Calculated results with some random noise added

| Crystal | Symmetry | Case | Functional | Remark | Result |
|---|---|---|---|---|---|
| alpha-Al₂O₃ | R3̄c | yttrium on the aluminum site paired with carbon on the aluminum site (Y_{Al}–C_{Al}) | approximate HSE06 | - | (+2/+1) charge transition level above the VBM 1.25 eV |
| 4H-SiC | - | vanadium on the silicon site paired with magnesium on the silicon site | approximate HSE06 | - | acceptor ionization energy (0/-1) 0.73 eV |
| m-ZrO₂ | - | oxygen vacancy paired with gallium on the zirconium site (V_{O}–Ga_{Zr}) | approximate HSE06 | - | (+1/-1) charge transition level above the VBM 4 eV |
| HfZrO4 | Pc | Hf vacancy, an ordered alloy | approximate HSE06 | the host may rearrange around v_Hf(-1); v_Hf can rearrange into a lower defect | (-1/-2) charge transition level above the VBM 2.1 eV |
| polar orthorhombic HfO₂ | Pca2₁ | titanium on the hafnium site paired with silicon on the hafnium site (Ti_{Hf}–Si_{Hf}) | approximate HSE06 | - | acceptor ionization energy (0/-1) 3.91 eV |
| w-AlN | - | nitrogen vacancy paired with magnesium on the aluminum site (V_{N}–Mg_{Al}) | approximate HSE06 | - | (-1/-2) charge transition level above the VBM 5.34 eV |
| cubic Y₂O₃ | Ia3̄ | germanium on the yttrium site paired with fluorine on the oxygen site (Ge_{Y}–F_{O}) | approximate HSE06 | some electrons of F_O–Ge_Y(-4) may be the host's own; the host may rearrange around F_O–Ge_Y(-4) | (-2/-4) charge transition level above the VBM 5.55 eV |
| zinc blende ZnTe | - | zinc vacancy paired with aluminum on the zinc site (V_{Zn}–Al_{Zn}) | approximate HSE06 | - | acceptor ionization energy (0/-1) 0.18 eV |
| zinc blende Si₀.₅Ge₀.₅ | F4̄3m | germanium vacancy (V_{Ge}), ordered alloy phase | approximate HSE06 | v_Ge(-1) can rearrange into a lower defect; v_Ge(-2) can rearrange into a lower defect | (-1/-2) charge transition level above the VBM 0.56 eV |